Estimates for ideal, clean interfaces

estimated r²SCAN+rVV10 predicts that orthorhombic Ag2BaSnSe4 (001)/tetragonal Ba3SiO5 (001) has an interfacial work of separation of 0.93 J/m2.